| Formula | Functional | Remark | Predicted band gap (tail states included) [eV] |
|---|---|---|---|
| amorphous Si90Ta10 oxynitride with 8% N | ML-r2SCAN | a learned potential made the glass | 3.22 |